# Estimates from a network trained on simulations

ML-r²SCAN run on IrTe2 (Pnnm) finished: phonon free energy at 600 K = -190 meV atom⁻¹
ML-r2SCAN+U run on MgGeSi2O6 (C2/c) finished: phonon free energy at 600 K = -7 meV atom⁻¹
ML-r²SCAN run on Si4Zr4O11 (Cc) finished: phonon free energy at 600 K = -23 meV atom⁻¹
ML-r²SCAN run on RaNdInO4 (C2) finished: phonon free energy at 600 K = -109 meV atom⁻¹
ML-r²SCAN run on Sc7Tc8Te2As6 (P4mm) finished: phonon free energy at 600 K = -138 meV atom⁻¹
ML-r2SCAN+U run on K3Fe(PO4)2 (I4mm) finished: phonon free energy at 600 K = -44 meV atom⁻¹
ML-r2SCAN+rVV10 run on TlOs(PO4)2 (P-3) finished: phonon free energy at 600 K = -33 meV atom⁻¹
ML-r²SCAN run on Ba2Co7O18 (P-1) finished: phonon free energy at 600 K = -20 meV atom⁻¹
ML-r²SCAN run on Cs3PO4 (tricesium phosphate) (Pnma) finished: phonon free energy at 600 K = -128 meV atom⁻¹
ML-r2SCAN+rVV10 run on RbTmZnTe3 (Cmcm) finished: phonon free energy at 600 K = -242 meV atom⁻¹
ML-r²SCAN run on La3Cu4Si4 (Immm) finished: phonon free energy at 600 K = -156 meV atom⁻¹
ML-r²SCAN run on BaZrPb3O9 (P-6c2) finished: phonon free energy at 600 K = -85 meV atom⁻¹
ML-r²SCAN run on Y8GeSe3S4 (R-3m) finished: phonon free energy at 600 K = -153 meV atom⁻¹
ML-r²SCAN run on Y3Fe2P11 (P31m) finished: phonon free energy at 600 K = -80 meV atom⁻¹
ML-r²SCAN run on K6Mg4CdIn2S11 (C2/m) finished: phonon free energy at 600 K = -149 meV atom⁻¹
ML-r²SCAN run on Sr2F3I (P-3m1) finished: phonon free energy at 600 K = -156 meV atom⁻¹